Estimated by a model fitted to DFT

Calculations on a Ni (110)/Ba2ZrO4 (110) junction with ML-predicted r2SCAN+rVV10 (remark: this method failed a lab check: work of separation) yield a work of separation of 1.41 J/m².
Calculations on NiAl (110)/Y2SiO5 (−111) with ML-predicted r2SCAN+rVV10 (remark: this method failed a lab check: a work of adhesion's change between two substrates) yield a work of separation of 1.32 J/m².
With ML-predicted r2SCAN+rVV10, we obtain for a PtIn2 (111)/TaB2 (0001) junction a work of separation of 2.78 J/m².
With ML-predicted r2SCAN+rVV10, we obtain for Ir (001)/MgTiO3 (0001) (remark: this method failed a lab check: a work of adhesion's change between two substrates) a work of separation of 1.03 J/m².
With ML-predicted r2SCAN+rVV10, we obtain for a Cu (111)/Hf2Ge (211) junction a work of separation of 3.3 J/m².
Calculations on a TaNi2 (001)/InGaZnO4 (11-20) junction with ML-predicted r2SCAN+rVV10 (remark: this method failed a lab check: work of separation) yield a work of separation of 2.34 J/m².
With ML-predicted r2SCAN+rVV10, we obtain for a LaZn5 (10-10)/OsAl2 (001) junction (remark: this method failed a lab check: work of separation) a work of separation of 2.37 J/m².
Calculations on Fm-3m Co2FeAl(111) on Cmcm TiSi2(001) with ML-predicted r2SCAN+rVV10 yield a work of separation of 4.18 J/m².
Calculations on a FeCo (110)/TlSbTe2 (0001) junction with ML-predicted r2SCAN+rVV10 (remark: this method failed a lab check: work of separation) yield a work of separation of 0.77 J/m².
With ML-predicted r2SCAN+rVV10, we obtain for a Nb2C (100)/WSi2 (001) junction a work of separation of 4.06 J/m².
Calculations on a Ti4O5 (100)/BiSe2 (10-1) junction with ML-predicted r2SCAN+rVV10 (remark: this method failed a lab check: work of separation) yield a work of separation of 2.27 J/m².
With ML-predicted r2SCAN+rVV10, we obtain for an YZn (111)/GaPO4 (0001) junction (remark: this method failed a lab check: work of separation) a work of separation of 3.61 J/m².